Surrogate-model predictions

monoclinic MoO2(010)/BaMg2Sb2(0001) by ML-predicted r²SCAN+rVV10 (remark: this method failed a lab check: work of separation) => work of separation 1.02 J/m²
K(110)/rock salt-type KCl(001) stack by ML-predicted r²SCAN+rVV10 (remark: this method failed a lab check: a work of adhesion's change between two substrates) => work of separation 0.21 J/m²
GdSb(100)/YAg(111) by ML-predicted r²SCAN+rVV10 => work of separation 2.16 J/m²
C2/m Ni3Sn4(001) on I41/amd Sn(100) by ML-predicted r²SCAN+rVV10 => work of separation 1.39 J/m²
Imm2 Cu2GeTe3(010) on P31c Ge3N4(10-10) by ML-predicted r²SCAN+rVV10 (remark: this method failed a lab check: work of separation) => work of separation 1.11 J/m²
Cu(111)/Sc2O2S(0001) by ML-predicted r²SCAN+rVV10 (remark: this method failed a lab check: work of separation) => work of separation 0.86 J/m²
ScGe2(021)/ScPO4(110) by ML-predicted r²SCAN+rVV10 (remark: this method failed a lab check: work of separation) => work of separation 0.65 J/m²
ZrRh3(111)/VNi3(112) by ML-predicted r²SCAN+rVV10 => work of separation 4.85 J/m²
TiW(110) [bcc (110)]/SrN2O6(110) by ML-predicted r²SCAN+rVV10 (remark: this method failed a lab check: work of separation) => work of separation 3.16 J/m²
I4/mmm La2BiO2(103) on P63/mmc Tm(10-11) by ML-predicted r²SCAN+rVV10 => work of separation 2.31 J/m²
Tc(0001)/ZnCl2(110) by ML-predicted r²SCAN+rVV10 (remark: this method failed a lab check: work of separation) => work of separation 0.96 J/m²
Ru(0001)/cubic perovskite-type KMgF3(110) stack by ML-predicted r²SCAN+rVV10 (remark: this method failed a lab check: a work of adhesion's change between two substrates) => work of separation 0.64 J/m²
AgMg(110)/Pt-ended delafossite-type PtCoO2(0001) stack by ML-predicted r²SCAN+rVV10 (remark: this method has passed no lab check, and failed one on pairs that react) => work of separation 4.3 J/m²
P-421c Pd4S(001) on Pnma NiGe(011) by ML-predicted r²SCAN+rVV10 => work of separation 3.53 J/m²
YH2(110)/CoSn2(101) by ML-predicted r²SCAN+rVV10 => work of separation 1.53 J/m²
I41/amd NbBO4(100) on Fm-3m Li2O(111) by ML-predicted r²SCAN+rVV10 => work of separation 1.32 J/m²